Surrogate-model predictions

estimated HSE06 run on 3C-silicon carbide, vanadium atom occupying a C lattice site next to a P atom occupying a Si lattice site (remark: shallow levels aren't counted) finished: trap level E_t − E_v (+1/0) = 2.04 eV
surrogate HSE06 run on InGaZnO4 [P2/m], vacancy of In next to a vacancy of In, an ordered alloy (remark: shallow levels aren't counted) finished: thermodynamic charge transition level (-1/-2) from the valence band = 1.44 eV
ML-predicted HSE06 run on rutile SnO2, chromium atom at an interstitial site next to interstitial iron (remark: shallow levels aren't counted) finished: transition level above valence band (+4/+3) = 1.27 eV
estimated HSE06 run on silicon, Pd on Si's site next to interstitial Na (remark: shallow levels aren't counted) finished: ε(0/-1) − E_V = 0.94 eV